Properties predicted by machine learning for possibly hypothetical materials

LaGaTe2S (Pnma, no. 62), sodium interstitial defect (Na_i) by an ML model of the study of a defect (r2SCAN, against HSE06's band edges) (remark: further charges may be stable) -> ΔH_f of the defect at E_F = E_VBM + E_g/2 in its most favorable growth limit 1.06 eV
Ba2MgWO6 (110) [Fm-3m]/ZrSe3 (001) [P21/m] stack by ML-r2SCAN+rVV10 with HSE06 band edges -> valence band offset E_v(Ba2MgWO6) − E_v(ZrSe3) -1.20 eV
SrLaAgTe3 (Cmcm, no. 63), (001) slab, from the bulk band edges by ML-r2SCAN+rVV10 -> ionization energy 5.10 eV
Au3V gate electrode on amorphous SiO2 by ML-r2SCAN (remark: a learned potential made the glass) -> unrelaxed W_ad 0.16 J/m²
ThCd3Ge2Ru12Au11 (Cmmm, no. 65) by ML-r2SCAN -> shear elastic modulus 42.4 GPa
Hf5Si3/Si (111) Schottky junction, with interfacial Ca by ML-r2SCAN -> areal energy density of the interface 0.74 J/m²
HfMo2W2B4V3 (P-6m2, no. 187), (10-12) slab by ML-PBEsol -> surface energy σ 3.41 J/m²
Ba6PdP (C2/m, no. 12) by ML-r2SCAN -> room-temperature resistivity 91 μΩ-cm